Sr2Al2HfO7 in R3m / ML-DFT (r2SCAN) / vibrational free energy (1000 K) -219 meV/atom
NbYSe4 in No. 15 / ML-DFT (r2SCAN) / vibrational free energy (1000 K) -439 meV/atom
CdLi2SiO4 in No. 31 / ML-DFT (r2SCAN) / vibrational free energy (1000 K) -169 meV/atom
Y2Se2S in No. 12 / ML-DFT (r2SCAN) / vibrational free energy (1000 K) -412 meV/atom